* InxAl1−xP (x = 0.875)/AlxGa1−xSb (x = 0.375) heterojunction on GaAs0.3125Sb0.6875(110): ML-HSE06 + SOC (remark: this method failed a lab check) electron barrier from the first layer into the second 0.58 eV